ML estimates (not first-principles results).

Q: What does ML-HSE give for Ta4ZnCdO12 (P42212)?
A: The ion-clamped dielectric constant is 4.64.

Task: estimate the ML-HSE result for Cd on Se's site in MgCd4Se5 (R3m) (remark: further charges may be stable).
Answer: (0/−1) acceptor level above the valence band 2.11 eV